Estimated by a model fitted to DFT

Task: estimate the surrogate r²SCAN+rVV10 result for MoSe2(0001) on top of TlAgTe(001).
Answer: work of interfacial separation 0.27 J/m²

Q: What does surrogate r²SCAN+rVV10 give for BaNiO3(10-10) on top of Pb2O3(10-2)?
A: The work of interfacial separation is 0.66 J/m².

Task: estimate the surrogate r²SCAN+rVV10 result for I4/mcm Nb5Si3(110) on Fm-3m Ag(111).
Answer: work of interfacial separation 2.71 J/m²

Q: What does surrogate r²SCAN+rVV10 give for TiRe(111) on top of Mo2N(100)?
A: The work of interfacial separation is 4.38 J/m².

Task: estimate the surrogate r²SCAN+rVV10 result for Sr2Nb5O9(001) on top of Y2C3(100).
Answer: work of interfacial separation 1.9 J/m²

Q: What does surrogate r²SCAN+rVV10 give for a CuZn(110) coating on delafossite-type PtCoO2(01−12) (remark: this method has passed no lab check, and failed one on pairs that react)?
A: The work of separation (WoS) is 2.33 J/m².

Q: What does surrogate r²SCAN+rVV10 give for CuTe(001) on top of Ti5Si4(100)?
A: The work of interfacial separation is 1.69 J/m².

Task: estimate the surrogate r²SCAN+rVV10 result for Cs(100) on top of Ti3AlC(100).
Answer: work of interfacial separation 0.63 J/m²

Task: estimate the surrogate r²SCAN+rVV10 result for P4/mbm Nb3B2(100) on P-3m1 Ti2O(01-11).
Answer: work of interfacial separation 3.7 J/m²

Task: estimate the surrogate r²SCAN+rVV10 result for Ag3Sn(001) on top of Pt(100).
Answer: work of interfacial separation 3.19 J/m²

Q: What does surrogate r²SCAN+rVV10 give for I4/mcm Zr2Si(001) on F-43m BP(110) (remark: this method failed a lab check: work of separation)?
A: The work of interfacial separation is 3.36 J/m².

Task: estimate the surrogate r²SCAN+rVV10 result for RuB2(110) on top of Nb3Si2(110).
Answer: work of interfacial separation 4.41 J/m²